Surrogate-model predictions

crystal  space group  case  functional  result
Sc2O3  Ia-3  S in interstitial configuration carrying total charge 0, bixbyite  surrogate r2SCAN  migration barrier 1.37 eV
La2O3  -  Pd in interstitial configuration [0], hexagonal  ML-r2SCAN  migration energy 0.68 eV
Al2O3  R-3c  vacancy-mediated Cd diffusion, corundum, on Al's site, paired with a vacancy of Al, charge -4  surrogate r2SCAN  energy barrier for diffusion (excluding formation) 2.45 eV
polar orthorhombic HfO2  -  Mn_Hf-V_Hf pair [-1]  ML-estimated HSE06  migration barrier 2.85 eV
WS2  -  Cl(i) [-1], bulk 2H  surrogate r2SCAN  migration barrier 0.96 eV
BN  F-43m  interstitially diffusing Pd in charge state +1, zinc-blende  ML-HSE06  kinetic barrier to long-range diffusion 1.47 eV
TiO2  -  +3 state of diffusing Pd interstitials, rutile  estimated r2SCAN  migration barrier 0.94 eV
GaP  F-43m  diffusing Zr interstitials with charge +4, zinc-blende  ML-predicted HSE06  activation energy for migration 2.36 eV